ML estimates for known or invented materials.

ML-r2SCAN meta-GGA predicts that Y3Ba on a-ZrO2 (remark: a learned potential made the glass; this method failed a lab check) has an effective work function of 3.54 eV.
an ML model of a learned potential gives amorphous Ge0.89Hf0.11O1.085N0.61 a density of 4.35 g/cm³.
ML-r²SCAN+rVV10 predicts that amorphous Zn42Sn32As26 oxide (remark: a learned potential made the glass) has a Young's modulus of 95 GPa.
ML-r²SCAN+rVV10 with HSE06 band edges gives 1L-PbI2 contacted by TaC(100) (remark: this method failed a lab check) an electron barrier of -0.49 eV.
ML-HSE06 hybrid DFT gives the (111) Ba3Al6Cr2Sb2Te12S6 surface (space group C2/c) (from the bulk band edges) an ionization potential of 5.24 eV.
ML-HSE06 hybrid DFT gives the Si_P defect in SnAsP (space group Pbam) (remark: further charges may be stable) a transition level above valence band (0/-1) of 0.36 eV.
ML-r2SCAN meta-GGA gives a-SiO2/(V,Y)Ox/a-HfO2 (V:Y = 50:50 in the interlayer) (remark: a learned potential made the glass; this method failed a lab check; the HfO2 is largely crystalline) a threshold shift of -0.237 V.
ML-r²SCAN+rVV10 predicts that the SnO(001) (P4/nmm)/Sb2S3(100) (Pnma) interface (remark: this method failed a lab check) has a work of separation of 0.22 J/m².
ML-r2SCAN meta-GGA predicts that DyPt2Ge2 (space group I4/mmm) has a bulk modulus of 140 GPa.
ML-r²SCAN+rVV10 predicts that amorphous 54Ga2O3·46La2O3 (remark: a learned potential made the glass) has a formation energy of -2.86 eV/atom.
an ML model of a learned potential gives amorphous Sb13Te38Se49 a density of 5.21 g/cm³.
ML-r2SCAN meta-GGA predicts that Zr5Ta7Ga9Pd3Ru6 (space group P63/mmc) has a plasma frequency of 1.81 eV.
ML-r2SCAN meta-GGA gives RuPdGe6 (space group C2221) a formation energy of -0.07 eV per atom.
ML-r²SCAN with HSE06's shift predicts that amorphous Si51Ca23B14Al12 oxide (remark: a learned potential made the glass; this method failed a lab check) has a predicted Tauc gap of 6.79 eV.
ML-r2SCAN meta-GGA predicts that a dilute Zn dopant in titanium (space group P63/mmc) has a heat of solution from its element of -0.25 eV.
ML-r²SCAN+rVV10 predicts that amorphous Ti46B45Si9 oxide (remark: a learned potential made the glass) has a formation energy of -2.91 eV/atom.